Crystal	Space group	Method	Cohesive energy with SOC [eV/atom]
Ti3HgC2	P-31m	ML-r2SCAN	5.75
FeIr2Ni2	R-3m	ML-r2SCAN	5.33
O24Sr4Ta6Y2Zr	P-4m2	ML-r2SCAN	7.02
AuInSe2	P63/mmc	ML-r2SCAN	3.08
NbPdZn	P-62m	ML-r2SCAN	4.28
In4MgPt	I4/mcm	ML-r2SCAN	2.98
La2FeNi4Zn3	P-4m2	ML-r2SCAN	3.75
Ga2HfRh	P4/mmm	ML-r2SCAN	4.85
GeLa2PPd2	P-6m2	ML-r2SCAN	5.08
KMgRhCl6	P-31c	ML-r2SCAN+rVV10	3.45
Pd2Ru2Sn	P4/mbm	ML-r2SCAN	4.72
B9Cr2In	P4/mmm	ML-r2SCAN	5.46